ML estimates for real and hypothetical materials (not first-principles results):

YNi2PaO6 (space group #14), for T = 300 K / ML-r2SCAN+U / median lifetime (heat carriers) 9.3 ps
C18H12Cl3OP (space group #2), for T = 300 K / ML-DFT (r2SCAN) / median lifetime (heat carriers) 5.0 ps
Cs3IrF6 (space group C2/m), at 300 K / ML-DFT (r2SCAN) / median lifetime (heat carriers) 4.7 ps
Sr2NiTe4S10Cl2 (space group P4/mmm), at 300 K / ML-r2SCAN+U / median lifetime (heat carriers) 5.7 ps
Lu2CO (space group #33), for T = 300 K / ML-DFT (r2SCAN) / median lifetime (heat carriers) 22.6 ps
AlBr3 (space group R-3c), at 300 K / ML-DFT (r2SCAN) / median lifetime (heat carriers) 8.0 ps
SrUO4 (strontium monouranate) (space group #57), for T = 300 K / ML-DFT (r2SCAN) / median lifetime (heat carriers) 2.51 ps
ScInTeS2 (space group P21/m), at 300 K / ML-r2SCAN+rVV10 / median lifetime (heat carriers) 16.7 ps
AlCl3 (space group C2/m), at 300 K / ML-r2SCAN+rVV10 / median lifetime (heat carriers) 8.3 ps
BaAl2Te2S2 (space group #5), for T = 300 K / ML-r2SCAN+rVV10 / median lifetime (heat carriers) 10.0 ps
Cd2YAuO6 (space group #225), for T = 300 K / ML-DFT (r2SCAN) / median lifetime (heat carriers) 5.1 ps
ZnInON (space group #29), for T = 300 K / ML-DFT (r2SCAN) / median lifetime (heat carriers) 50 ps
Ba3ZrF10 (space group #63), for T = 300 K / ML-DFT (r2SCAN) / median lifetime (heat carriers) 1.43 ps
Ba3Bi2TeO9 (space group #4), for T = 300 K / ML-DFT (r2SCAN) / median lifetime (heat carriers) 3.71 ps
NdSeF (space group #14), for T = 300 K / ML-r2SCAN+rVV10 / median lifetime (heat carriers) 8.1 ps
Rb2NaAl3F12 (space group P21/m), at 300 K / ML-DFT (r2SCAN) / median lifetime (heat carriers) 0.88 ps
BaSrGeO4 (space group C2/c), at 300 K / ML-DFT (r2SCAN) / median lifetime (heat carriers) 3.74 ps
Nd6TcO12 (space group #148), for T = 300 K / ML-DFT (r2SCAN) / median lifetime (heat carriers) 11.0 ps
AgPt2Zn4 (space group #10), for T = 300 K / ML-DFT (r2SCAN) / median lifetime (heat carriers) 7.7 ps
InAl4Sb5 (space group #44), for T = 300 K / ML-r2SCAN+rVV10 / median lifetime (heat carriers) 144 ps
Sr2NBr (strontium nitride bromide) (space group #166), for T = 300 K / ML-r2SCAN+rVV10 / median lifetime (heat carriers) 6.2 ps
SrMnFeO6 (space group #149), for T = 300 K / ML-DFT (r2SCAN) / median lifetime (heat carriers) 6.2 ps
Mg4BeCd4S9 (space group P21), at 300 K / ML-r2SCAN+rVV10 / median lifetime (heat carriers) 61 ps
LiFeTe2 (space group #33), for T = 300 K / ML-DFT (r2SCAN) / median lifetime (heat carriers) 59 ps